Values estimated by a neural network for real and hypothetical materials (not calculations)

Compound  Method  Remark  Result
β-AlIn0.25Ga0.75O3–β-Al1.25In0.25Ga0.5O3 heterointerface, (010) orientation, at the in-plane lattice constant of β-Ga2O3  an ML model of a dielectric-dependent hybrid+SOC  this method failed a lab check  conduction band offset Ec(β-Al1.25In0.25Ga0.5O3) − Ec(β-AlIn0.25Ga0.75O3) 0.13 eV
La0.5Bi0.5ScO3–K0.5Na0.5NbO3 heterointerface, (001) orientation, at the in-plane lattice constant of KTaO3  an ML model of a dielectric-dependent hybrid+SOC  this method failed a lab check  conduction band offset Ec(K0.5Na0.5NbO3) − Ec(La0.5Bi0.5ScO3) -1.63 eV
KNbO3–PbHfO3 heterointerface, (001) orientation, at the in-plane lattice constant of LaInO3  an ML model of a dielectric-dependent hybrid+SOC  this method failed a lab check  conduction band offset Ec(PbHfO3) − Ec(KNbO3) 1.22 eV
NaTa0.75Sb0.25O3–AgTaO3 heterointerface, (001) orientation, at the in-plane lattice constant of YScO3  an ML model of a dielectric-dependent hybrid+SOC  this method failed a lab check  conduction band offset Ec(AgTaO3) − Ec(NaTa0.75Sb0.25O3) -0.30 eV
KNbO3/LaSc0.5Lu0.5O3 on KTa0.25Nb0.75O3(001)  an ML model of a dielectric-dependent hybrid+SOC  this method failed a lab check  conduction band offset Ec(LaSc0.5Lu0.5O3) − Ec(KNbO3) 3.70 eV
SrSn0.25Ti0.75O3–PbHf0.75Ti0.25O3 heterointerface, (001) orientation, at the in-plane lattice constant of BaZr0.75Sn0.25O3  an ML model of a dielectric-dependent hybrid+SOC  this method failed a lab check  conduction band offset Ec(PbHf0.75Ti0.25O3) − Ec(SrSn0.25Ti0.75O3) 0.52 eV
β-Al0.75In0.5Ga0.75O3–β-Ga2O3 heterointerface, (−201) orientation, at the in-plane lattice constant of β-Al0.5In0.5GaO3  an ML model of a dielectric-dependent hybrid+SOC  this method failed a lab check  conduction band offset Ec(β-Ga2O3) − Ec(β-Al0.75In0.5Ga0.75O3) -0.38 eV
PbSnO3–SrZr0.75Hf0.25O3 heterointerface, (001) orientation, at the in-plane lattice constant of SrSnO3  an ML model of a dielectric-dependent hybrid+SOC  this method failed a lab check  conduction band offset Ec(SrZr0.75Hf0.25O3) − Ec(PbSnO3) 1.96 eV
Sr0.5Ca0.5SnO3–AgNb0.75Sb0.25O3 heterointerface, (001) orientation, at the in-plane lattice constant of SrHfO3  an ML model of a dielectric-dependent hybrid+SOC  this method failed a lab check  conduction band offset Ec(AgNb0.75Sb0.25O3) − Ec(Sr0.5Ca0.5SnO3) -0.62 eV
β-Al1.25Ga0.75O3/β-Al0.25In0.25Ga1.5O3 on β-In0.5Ga1.5O3(001)  an ML model of a dielectric-dependent hybrid+SOC  this method failed a lab check  conduction band offset Ec(β-Al0.25In0.25Ga1.5O3) − Ec(β-Al1.25Ga0.75O3) -0.95 eV
β-AlGaO3–β-Ga2O3 heterointerface, (010) orientation, at the in-plane lattice constant of β-Al0.75In0.25GaO3  an ML model of a dielectric-dependent hybrid+SOC  this method failed a lab check  conduction band offset Ec(β-Ga2O3) − Ec(β-AlGaO3) -1.08 eV
La0.5Y0.5Al0.25Sc0.75O3–YInO3 heterointerface, (001) orientation, at the in-plane lattice constant of LaScO3  an ML model of a dielectric-dependent hybrid+SOC  this method failed a lab check  conduction band offset Ec(YInO3) − Ec(La0.5Y0.5Al0.25Sc0.75O3) -1.37 eV
KTaO3–Sr0.5Ca0.5Zr0.75Ti0.25O3 heterointerface, (001) orientation, at the in-plane lattice constant of SrTiO3  an ML model of a dielectric-dependent hybrid+SOC  this method failed a lab check  conduction band offset Ec(Sr0.5Ca0.5Zr0.75Ti0.25O3) − Ec(KTaO3) 1.02 eV
β-Al1.25In0.25Ga0.5O3/β-AlIn0.25Ga0.75O3 on β-Al0.75Ga1.25O3(001)  an ML model of a dielectric-dependent hybrid+SOC  this method failed a lab check  conduction band offset Ec(β-AlIn0.25Ga0.75O3) − Ec(β-Al1.25In0.25Ga0.5O3) -0.13 eV
LaAl0.25Y0.75O3/LaScO3 on GdScO3(001)  an ML model of a dielectric-dependent hybrid+SOC  this method failed a lab check  conduction band offset Ec(LaScO3) − Ec(LaAl0.25Y0.75O3) -0.53 eV
β-AlGaO3–β-Al0.5In0.25Ga1.25O3 heterointerface, (−201) orientation, at the in-plane lattice constant of β-Al0.75Ga1.25O3  an ML model of a dielectric-dependent hybrid+SOC  this method failed a lab check  conduction band offset Ec(β-Al0.5In0.25Ga1.25O3) − Ec(β-AlGaO3) -0.63 eV
SrZrO3–BaTi0.75Ge0.25O3 heterointerface, (001) orientation, at the in-plane lattice constant of SrTiO3  an ML model of a dielectric-dependent hybrid+SOC  this method failed a lab check  conduction band offset Ec(BaTi0.75Ge0.25O3) − Ec(SrZrO3) -1.84 eV
BiYO3–SrGeS3 heterointerface, (001) orientation, at the in-plane lattice constant of LaScO3  an ML model of a dielectric-dependent hybrid+SOC  this method failed a lab check  conduction band offset Ec(SrGeS3) − Ec(BiYO3) -1.44 eV
β-Al0.5In0.25Ga1.25O3/β-Al1.25Ga0.75O3 on β-In0.25Ga1.75O3(−201)  an ML model of a dielectric-dependent hybrid+SOC  this method failed a lab check  conduction band offset Ec(β-Al1.25Ga0.75O3) − Ec(β-Al0.5In0.25Ga1.25O3) 0.67 eV
LaAl0.75Lu0.25O3–BaZr0.5Ti0.5O3 heterointerface, (001) orientation, at the in-plane lattice constant of KNbO3  an ML model of a dielectric-dependent hybrid+SOC  this method failed a lab check  conduction band offset Ec(BaZr0.5Ti0.5O3) − Ec(LaAl0.75Lu0.25O3) -2.19 eV
YLuO3–AgTaO3 heterointerface, (001) orientation, at the in-plane lattice constant of Ba0.5Ca0.5HfO3  an ML model of a dielectric-dependent hybrid+SOC  this method failed a lab check  conduction band offset Ec(AgTaO3) − Ec(YLuO3) -2.85 eV
PbTiO3–PbHf0.25Ti0.75O3 heterointerface, (001) orientation, at the in-plane lattice constant of NaTa0.75Nb0.25O3  an ML model of a dielectric-dependent hybrid+SOC  this method failed a lab check  conduction band offset Ec(PbHf0.25Ti0.75O3) − Ec(PbTiO3) -0.01 eV
PbSnO3–CaHf0.25Sn0.75O3 heterointerface, (001) orientation, at the in-plane lattice constant of LSAT  an ML model of a dielectric-dependent hybrid+SOC  this method failed a lab check  conduction band offset Ec(CaHf0.25Sn0.75O3) − Ec(PbSnO3) 1.48 eV
K0.5Na0.5TaO3–SrTiO3 heterointerface, (001) orientation, at the in-plane lattice constant of KTaO3  an ML model of a dielectric-dependent hybrid+SOC  this method failed a lab check  conduction band offset Ec(SrTiO3) − Ec(K0.5Na0.5TaO3) -0.08 eV